C12H14O6 in P21/c, temp. 300 K / ML-r²SCAN / isotopically pure lattice thermal conductivity 1.54 W/(m K)
double perovskite Sr2CaIrO6, temp. 300 K / ML-r²SCAN / isotopically pure lattice thermal conductivity 2.85 W/(m K)
PbZn2O3 in Cc, temp. 300 K / ML-r²SCAN / isotopically pure lattice thermal conductivity 2.18 W/(m K)
Na3ScUGePb3S10 in P-1, temperature: 300 / ML-r2SCAN+rVV10 / mean lattice thermal conductivity with one isotope of each element at 300 K by the Boltzmann equation in r2SCAN 0.83 W/(m K)
Zr2SnO5 in P21/m, temp. 300 K / ML-r²SCAN / isotopically pure lattice thermal conductivity 3.5 W/(m K)
Li2UO4 in I4/mmm, temp. 300 K / ML-r²SCAN / isotopically pure lattice thermal conductivity 7.4 W/(m K)
ZnRuO4 in I41/a, temp. 300 K / ML-r²SCAN / isotopically pure lattice thermal conductivity 2.23 W/(m K)
ZnGa2As2S in Cmc21, temperature: 300 / ML-r²SCAN / mean lattice thermal conductivity with one isotope of each element at 300 K by the Boltzmann equation in r2SCAN 18.7 W/(m K)
Na4P2S6 in C2/m, temp. 300 K / ML-r2SCAN+rVV10 / isotopically pure lattice thermal conductivity 1.53 W/(m K)
RhMoF6 in R-3, at 300 K / ML-r2SCAN+U / isotopically pure lattice thermal conductivity 15.8 W/(m K)
BiInTeO6 in P-31c, temp. 300 K / ML-r²SCAN / isotopically pure lattice thermal conductivity 4.2 W/(m K)
Ag3FeV2O8 in C2/c, temp. 300 K / ML-r2SCAN+U / isotopically pure lattice thermal conductivity 0.92 W/(m K)
Y2ZnSeS3 in P-6 / ML-r2SCAN+rVV10 / mean lattice thermal conductivity with one isotope of each element at 300 K by the Boltzmann equation in r2SCAN 4.4 W/(m K)
β-ammonium carbamate (NH4CH2O2N), temperature: 300 / ML-r²SCAN / mean lattice thermal conductivity with one isotope of each element at 300 K by the Boltzmann equation in r2SCAN 2.85 W/(m K)
Li2Dy2CdCuAsP in I-4m2 / ML-r²SCAN / mean lattice thermal conductivity with one isotope of each element at 300 K by the Boltzmann equation in r2SCAN 2.84 W/(m K)
YAgThTe4 in P2/m / ML-r2SCAN+rVV10 / mean lattice thermal conductivity with one isotope of each element at 300 K by the Boltzmann equation in r2SCAN 1.36 W/(m K)